Machine-learning estimates, not calculations

surrogate r2SCAN+rVV10 predicts that cubic CoAl (110)/L10 MnPt (001) has an interface separation energy of 4.14 J m-2.
surrogate r2SCAN+rVV10 predicts that Cd(0001) on ReO3(110) (rhenium trioxide structure) (remark: this method has passed no lab check, and failed one on pairs that react) has a work of interfacial separation per unit area of 0.58 J m-2.
surrogate r2SCAN+rVV10 predicts that tetragonal Ni3P (110)/orthorhombic AuSn4 (010) has an interface separation energy of 1.65 J m-2.
surrogate r2SCAN+rVV10 predicts that orthorhombic AlInN2 (100) [wurtzite (11-20)]/cubic Rb2Te (111) has an interface separation energy of 0.42 J m-2.
surrogate r2SCAN+rVV10 gives hexagonal WN (10-10)/hexagonal HfB2 (0001) an interface separation energy of 4.35 J m-2.
surrogate r2SCAN+rVV10 gives P4/nmm BaZrN2(001) on I4/mmm Ba2ZrO4(001) an interface separation energy of 1.48 J m-2.
surrogate r2SCAN+rVV10 gives tetragonal CuAl2 (110)/hexagonal Mg (0001) an interface separation energy of 1.67 J m-2.
surrogate r2SCAN+rVV10 predicts that P63/mmc Ti2AlN(0001) on Pnma Ni2Si(001) has an interface separation energy of 4.95 J m-2.
surrogate r2SCAN+rVV10 gives cubic Fe4N (111)/orthorhombic Sr2Ge (100) (remark: this method failed a lab check: work of separation) an interface separation energy of 1.25 J m-2.
surrogate r2SCAN+rVV10 gives C2/m Pt3Si(10-1) on Fm-3m Ag(111) an interface separation energy of 2.31 J m-2.
surrogate r2SCAN+rVV10 gives monoclinic MoO2 (10-1)/hexagonal Hf (0001) an interface separation energy of 4.3 J m-2.
surrogate r2SCAN+rVV10 predicts that hcp Os (0001)/hexagonal SrCuAs (0001) (remark: this method failed a lab check: work of separation) has an interface separation energy of 1.36 J m-2.
surrogate r2SCAN+rVV10 predicts that AgMg (110) on a rhombohedral trifluoride-structured AlF3 (11−20) substrate (remark: this method failed a lab check: a work of adhesion's change between two substrates) has a work of interfacial separation per unit area of 0.46 J m-2.
surrogate r2SCAN+rVV10 predicts that Fm-3m ThP(100) on Pca21 PtGeSe(010) (remark: this method failed a lab check: work of separation) has an interface separation energy of 1.41 J m-2.
surrogate r2SCAN+rVV10 gives Pm-3m NbRh3(110) on F-43m ThNiSn(110) (remark: this method failed a lab check: work of separation) an interface separation energy of 3.81 J m-2.
surrogate r2SCAN+rVV10 gives tetragonal W5Si3 (110)/monoclinic HgCdO2 (11-1) (remark: this method failed a lab check: work of separation) an interface separation energy of 3.17 J m-2.
surrogate r2SCAN+rVV10 predicts that tetragonal BAsO4 (100)/cubic CaTe (100) has an interface separation energy of 0.5 J m-2.
surrogate r2SCAN+rVV10 predicts that Pd (111) on a Ta-terminated 211 MAX-structured Ta2AlC (0001) substrate (remark: this method has passed no lab check, and failed one on pairs that react) has a work of interfacial separation per unit area of 5.45 J m-2.
surrogate r2SCAN+rVV10 gives hexagonal LaCu2 (10-11)/monoclinic La2Si2O7 (001) (remark: this method failed a lab check: work of separation) an interface separation energy of 1.12 J m-2.
surrogate r2SCAN+rVV10 predicts that B20 PdGa (100)/anti-Ruddlesden–Popper Ca4Bi2O (001) (remark: this method failed a lab check: work of separation) has an interface separation energy of 1.53 J m-2.
surrogate r2SCAN+rVV10 predicts that P63/mmc Hf(10-11) on Pnma LaFeO3(110) (remark: this method failed a lab check: work of separation) has an interface separation energy of 3.37 J m-2.
surrogate r2SCAN+rVV10 gives orthorhombic CsS (011)/trigonal GeO2 (10-10) an interface separation energy of 0.77 J m-2.
surrogate r2SCAN+rVV10 gives hexagonal Co (0001)/cubic TaC (100) an interface separation energy of 3.12 J m-2.
surrogate r2SCAN+rVV10 predicts that P63/mmc Cd(0001) on Fm-3m LaH2(111) has an interface separation energy of 1.22 J m-2.
surrogate r2SCAN+rVV10 gives tetragonal CuAl2 (211)/L12 ScRh3 (111) an interface separation energy of 4.06 J m-2.
surrogate r2SCAN+rVV10 predicts that L12 VIr3 (110)/cubic SrHg (110) has an interface separation energy of 3.15 J m-2.
surrogate r2SCAN+rVV10 gives cubic SrHg (110)/cubic Sr3SnO (100) an interface separation energy of 1.15 J m-2.
surrogate r2SCAN+rVV10 gives Fd-3m ScNi2(110) on Fm-3m Co2MnGa(110) an interface separation energy of 4.09 J m-2.
surrogate r2SCAN+rVV10 predicts that cubic MgAu (110)/cubic ScAs (100) has an interface separation energy of 1.15 J m-2.
surrogate r2SCAN+rVV10 gives cubic Rb2PtCl6 (100)/monoclinic ScNbO4 (010) an interface separation energy of 0.33 J m-2.
surrogate r2SCAN+rVV10 gives monoclinic Nb2Se (001)/tetragonal HfO2 (001) (remark: this method failed a lab check: work of separation) an interface separation energy of 1.14 J m-2.
surrogate r2SCAN+rVV10 predicts that Ti(0001) on N-ended Ta2N(0001) (ε-Fe2N structure) (remark: this method has passed no lab check, and failed one on pairs that react) has a work of interfacial separation per unit area of 5.63 J m-2.